AgCaCu2O10Se2 (P1) by ML-r2SCAN → T_Debye 294 K